* BaNiO3 (11-20) [P6_3/mmc] on top of CuInS2 (101) [I-42d]: ML-r2SCAN+rVV10 with HSE06 band edges valence offset (film less substrate) -2.04 eV
* C10H10Cl2N2 (C2/c): ML-r2SCAN+rVV10 electron effective mass 4.1 electron masses
* 1L-arsenene/Zn (0001) interface: ML-r2SCAN+rVV10 with HSE06 band edges (remark: this method failed a lab check) electron barrier 0.64 eV
* PdSnAs (palladium tin arsenide) (P2_1/c), (102) slab: ML-r2SCAN+rVV10 work function 4.64 eV
* C4H6N6O3 (C2/c), (10-2) slab, from the bulk band edges: ML-r²SCAN ionization energy 6.60 eV
* RbAl4Ga4 intermetallic (I4/m), (310) slab: ML-r²SCAN surface energy 0.64 J/m²
* SnSb4Te7 (P-3m1), (11-22) slab: ML-r²SCAN ionization energy 4.79 eV
* a-HfAlYOxNy (Hf:Al:Y = 63:21:16, O:N = 63:37): ML-r2SCAN+rVV10 (remark: a learned potential made the glass) Young's modulus 151 GPa
* CdS (11-20) [P6_3mc] on top of Ag2GeS3 (010) [Cmc2_1]: ML-r2SCAN+rVV10 with HSE06 band edges valence offset (film less substrate) -0.72 eV
* a-Ga45S47Si8: ML-r2SCAN+D3 (remark: a learned potential made the glass) estimated gap without tail states 2.13 eV
* SrMn6As4 (strontium manganese arsenide) (P-6m2): ML-r²SCAN phonon-limited resistivity at 300 K 106 μΩ cm
* In0.375Al0.3125Ga0.3125P–InxGa1−xAs (x = 0.0625) heterointerface grown on InP(001): ML-HSE06 + spin-orbit coupling (remark: this method failed a lab check) hole barrier from the first layer into the second -0.52 eV
* amorphous Nb31B46Ti12Ga11: ML-r²SCAN (remark: a learned potential made the glass) density 6.58 g/cm³
* I41md NbP(103) on Pmc21 InGaN2(100) [wurtzite (11-20)]: ML-r2SCAN+rVV10 (remark: this method failed a lab check) work of separation 1.86 J/m²
* La(111) on ThO2(110) (fluorite structure): ML-r2SCAN+rVV10 with HSE06 band edges electron barrier 1.65 eV
* K2Li2Zn3S5 (I-4), interstitial Zn, in the growth that favours it most: ML-r2SCAN with HSE06 band edges (remark: further charges may be stable) formation energy with Fermi level in mid gap 2.09 eV
* In0.375Ga0.625As0.8125Sb0.1875–InP heterointerface grown on InAs0.5P0.5(110): ML-HSE06 + spin-orbit coupling (remark: this method failed a lab check) hole barrier from the first layer into the second 0.62 eV
* Ta3W5 intermetallic (Im-3m), (211) slab: ML-r²SCAN work function 4.18 eV
* Cs4K2Rb3Sc3Cl18 (P-1): ML-r2SCAN+rVV10 electron effective mass 15.9 electron masses
* YGaCo5S2 (yttrium gallium cobalt sulfide) (P4_332), Co_S + S_Co antisite pair, charge: 0: ML-r²SCAN energy to exchange two nearby atoms 2.95 eV
* Ag2MgIn2S5 (silver magnesium indium sulfide) (Cm), V_Ag defect: ML-HSE06 (remark: further charges may be stable) transition level above valence band (0/-1) 0.13 eV
* Er2O2Se (C2/m): ML-r²SCAN electronic permittivity 5.18
* Gd3SbN2 (P-3m1): ML-r²SCAN bulk modulus 105 GPa
* ZrO2 (111) [P2_1/c]/Nb3Al2C (100) [P4_132] interface: ML-r2SCAN+rVV10 (remark: this method failed a lab check) work of separation 2.09 J/m²